Learned estimates of DFT results for real and hypothetical materials (not first-principles results)

cubic Ag3PO4(100) on tetragonal AgInS2(101) was studied in ML-r2SCAN+rVV10 with HSE06 band edges, where its conduction offset (film less substrate) equals -0.1 eV. Within ML-r2SCAN+rVV10 with HSE06 band edges, tetragonal SmSF(001) on cubic GaN(110) (remark: 4f levels left out) is found to have a conduction offset (film less substrate) of -1.2 eV. Within ML-r2SCAN+rVV10 with HSE06 band edges, orthorhombic BaTiO3(100) on cubic BP(110) is found to have a conduction offset (film less substrate) of -0.3 eV. hexagonal BN(0001) on rhombohedral KErS2(0001) was studied in ML-r2SCAN+rVV10 with HSE06 band edges (remark: 4f levels left out), where its conduction offset (film less substrate) equals -1.9 eV. tetragonal CuBSe2(110) on cubic PbTiO3(110) was studied in ML-r2SCAN+rVV10 with HSE06 band edges, where its conduction offset (film less substrate) equals 1.6 eV. cubic ZnGa2O4(111) on trigonal Se(10-10) was studied in ML-r2SCAN+rVV10 with HSE06 band edges, where its conduction offset (film less substrate) equals 1.6 eV. Within ML-r2SCAN+rVV10 with HSE06 band edges, tetragonal InGaAs2(100) [zincblende (110)] on chalcopyrite-type CuPN2(101) is found to have a conduction offset (film less substrate) of -1.9 eV. Within ML-r2SCAN+rVV10 with HSE06 band edges, cubic MgSe(100) on kesterite Cu2ZnSnS4(001), fit 3 is found to have a conduction offset (film less substrate) of 0.6 eV. Within ML-r2SCAN+rVV10 with HSE06 band edges, P42/mnm TiO2(101) on I-42m Cu2CdSnS4(001) is found to have a conduction offset (film less substrate) of 0.1 eV. Within ML-r2SCAN+rVV10 with HSE06 band edges, rhombohedral CuRhO2(10-14) on cubic KHgF3(100) is found to have a conduction offset (film less substrate) of 1.1 eV. Within ML-r2SCAN+rVV10 with HSE06 band edges, zinc-blende ZnTe(110) on tetragonal BaTiO3(100) is found to have a conduction offset (film less substrate) of 1.3 eV. Within ML-r2SCAN+rVV10 with HSE06 band edges, cubic IrP3(100) on orthorhombic LaScO3(001) is found to have a conduction offset (film less substrate) of -1.3 eV. Within ML-r2SCAN+rVV10 with HSE06 band edges, R-3m SrNiF6(10-10) on P-3m1 BaMg2Bi2(10-11) is found to have a conduction offset (film less substrate) of -0.6 eV. Within ML-r2SCAN+rVV10 with HSE06 band edges, cubic Li2S(111) on rhombohedral CaCN2(01-12) is found to have a conduction offset (film less substrate) of -0.3 eV. Within ML-r2SCAN+rVV10 with HSE06 band edges, monoclinic Zn3Mo2O9(10-2) on SO3(01-12) [R-3c], fit 2 is found to have a conduction offset (film less substrate) of 0.0 eV. rhombohedral NaErS2(0001) on hexagonal WS2(0001) was studied in ML-r2SCAN+rVV10 with HSE06 band edges (remark: 4f levels left out), where its conduction offset (film less substrate) equals 2.6 eV. Within ML-r2SCAN+rVV10 with HSE06 band edges, rhombohedral GeTe(11-20) on tetragonal CuGaTe2(110) is found to have a conduction offset (film less substrate) of -0.2 eV. Within ML-r2SCAN+rVV10 with HSE06 band edges, rhombohedral BaSnF6(11-20) on MoSi2-type OsAl2(101) is found to have a conduction offset (film less substrate) of 0.0 eV. Within ML-r2SCAN+rVV10 with HSE06 band edges, cubic CdS(110) on cubic Y2Ti2O7(100) is found to have a conduction offset (film less substrate) of -1.1 eV. tetragonal La2Pd2O5(111) on cubic InSb(100), fit 2 was studied in ML-r2SCAN+rVV10 with HSE06 band edges, where its conduction offset (film less substrate) equals 0.9 eV. trigonal Ge2Sb2Te5(0001) on tetragonal CuInS2(110) was studied in ML-r2SCAN+rVV10 with HSE06 band edges, where its conduction offset (film less substrate) equals -0.4 eV. Within ML-r2SCAN+rVV10 with HSE06 band edges, P42/mbc PdSe(110) on P4mm BaTiO3(100) is found to have a conduction offset (film less substrate) of -1.0 eV. Within ML-r2SCAN+rVV10 with HSE06 band edges, rhombohedral RbHoO2(10-14) on rhombohedral Ga2O3(0001) (remark: 4f levels left out) is found to have a conduction offset (film less substrate) of 1.2 eV. Within ML-r2SCAN+rVV10 with HSE06 band edges, rhombohedral RbTbS2(0001) on zinc-blende ZnTe(110) (remark: 4f levels left out) is found to have a conduction offset (film less substrate) of 2.7 eV. Within ML-r2SCAN+rVV10 with HSE06 band edges, R-3m Ca2AsI(10-11) on P-4m2 AlInAs2(112) [zincblende (110)] is found to have a conduction offset (film less substrate) of 0.7 eV. Within ML-r2SCAN+rVV10 with HSE06 band edges, Fm-3m Li2O(111) on P-3m1 Ba5Nb4O15(0001) is found to have a conduction offset (film less substrate) of 4.1 eV. Within ML-r2SCAN+rVV10 with HSE06 band edges, orthorhombic ThS2(011) on rhombohedral Al2O3(0001) is found to have a conduction offset (film less substrate) of -4.4 eV. trigonal BaMg2P2(10-11) on tetragonal SrO2(001) was studied in ML-r2SCAN+rVV10 with HSE06 band edges, where its conduction offset (film less substrate) equals -0.6 eV. Within ML-r2SCAN+rVV10 with HSE06 band edges, F-43m TiCoSb(110) on P-3m1 TiS2(0001) is found to have a conduction offset (film less substrate) of 0.5 eV. Within ML-r2SCAN+rVV10 with HSE06 band edges, β-SiB3(110) on cubic Ge(100) is found to have a conduction offset (film less substrate) of 0.3 eV. Within ML-r2SCAN+rVV10 with HSE06 band edges, cubic YN(100) on orthorhombic AgCuS(001) is found to have a conduction offset (film less substrate) of -0.2 eV. Within ML-r2SCAN+rVV10 with HSE06 band edges, tetragonal Ca2ZnN2(001) on orthorhombic HfGeTe4(010) is found to have a conduction offset (film less substrate) of 1.1 eV.